Surrogate-model predictions

{"formula": "YF3", "sg": "Pnma", "case": "mobile interstitial Co, q = +2, orthorhombic", "xc": "estimated r2SCAN", "migration barrier [eV]": 1.75}
{"formula": "HfO2", "sg": "P21/c", "case": "In migration by the interstitial mechanism, monoclinic, charge +1", "xc": "ML-r2SCAN", "migration enthalpy [eV]": 2.25}
{"formula": "Si", "sg": "Fd-3m", "case": "Zr migration by the vacancy mechanism, diamond-cubic, on Si's site, paired with a vacancy of Si, charge +1", "xc": "ML-estimated r2SCAN", "kinetic barrier to long-range diffusion [eV]": 2.26}
{"formula": "ZrO2", "sg": "P42/nmc", "case": "W on interstitial sites, q = +6, tetragonal", "xc": "ML-estimated HSE06", "migration barrier [eV]": 3.04}
{"formula": "TaN", "sg": "P-6m2", "case": "vacancy-mediated Li diffusion, WC-type, on N's site, paired with a vacancy of N", "xc": "estimated r2SCAN", "hopping barrier for long-range diffusion [eV]": 4.21}
{"formula": "rhombohedral LaAlO3", "case": "In atom at an interstitial site in charge state +1", "xc": "ML-predicted HSE06", "diffusion barrier [eV]": 1.08}
{"formula": "SiC", "sg": "P63mc", "case": "interstitial Ca atoms carrying total charge +2, 4H", "xc": "estimated HSE06", "energy barrier for diffusion (excluding formation) [eV]": 2.35}
{"formula": "Cu2O", "sg": "Pn-3m, cubic", "case": "interstitial vanadium diffusion, cuprite, q=+1", "xc": "ML-predicted HSE", "migration barrier [eV]": 0.89}
{"formula": "bcc Ta", "case": "In(Ta) diffusing via V(Ta)", "xc": "ML-predicted r2SCAN", "activation energy for migration [eV]": 0.97}
{"formula": "fcc Ir", "case": "substitutional P on the Ir sublattice diffusing with a Ir vacancy", "xc": "estimated r2SCAN", "hopping barrier for long-range diffusion [eV]": 1.61}
{"formula": "BeO", "sg": "P63mc", "case": "Br interstitial in charge state +1, wurtzite", "xc": "surrogate r2SCAN", "long-range migration barrier [eV]": 1.86}
{"formula": "ZnTe", "sg": "F-43m", "case": "Mn migration by the interstitial mechanism, zinc-blende, charge +1", "xc": "ML-HSE06", "kinetic barrier to long-range diffusion [eV]": 0.47}
{"formula": "rutile TiO2", "case": "Ga(i) in charge state +1", "xc": "estimated r2SCAN", "migration barrier [eV]": 0.81}
{"formula": "InP", "sg": "F-43m", "case": "Ge(i), q = 0, zinc-blende", "xc": "ML-r2SCAN", "diffusion barrier [eV]": 0.85}
{"formula": "AlN", "sg": "P63mc", "case": "Bi migration by the interstitial mechanism, wurtzite, charge 0", "xc": "estimated HSE06", "migration energy [eV]": 1.35}
{"formula": "GaP", "sg": "F-43m", "case": "Br migration by the interstitial mechanism, zinc-blende, charge +3", "xc": "estimated r2SCAN", "kinetic barrier to long-range diffusion [eV]": 1.74}
{"formula": "WSe2", "sg": "P63/mmc", "case": "Ru on interstitial sites with charge +2, bulk 2H", "xc": "ML-predicted r2SCAN", "migration barrier [eV]": 1.39}
{"formula": "GaN", "case": "interstitial Ti atom in the +4 charge state, wurtzite", "xc": "ML-predicted r2SCAN", "migration barrier [eV]": 1.82}
{"formula": "GeO2", "case": "diffusing C interstitials [0], α-quartz", "xc": "estimated r2SCAN", "migration energy [eV]": 2.27}
{"formula": "CaF2", "sg": "Fm-3m", "case": "O migration by the interstitial mechanism, fluorite-type, charge +2", "xc": "ML-predicted r2SCAN", "long-range migration barrier [eV]": 1}
{"formula": "ZnS", "case": "interstitially diffusing N in the -3 charge state, zinc-blende", "xc": "ML-r2SCAN", "migration barrier [eV]": 1.74}
{"formula": "GaSb", "sg": "F-43m", "case": "Nb interstitial with charge +2, zinc-blende", "xc": "ML-HSE06", "diffusion barrier [eV]": 1.56}
{"formula": "ZnSe", "sg": "F-43m", "case": "interstitial Ti diffusion, zinc-blende, charge 0", "xc": "estimated r2SCAN", "kinetic barrier to long-range diffusion [eV]": 1.05}
{"formula": "litharge-type SnO", "case": "N interstitial [+1]", "xc": "surrogate r2SCAN", "migration barrier [eV]": 1.23}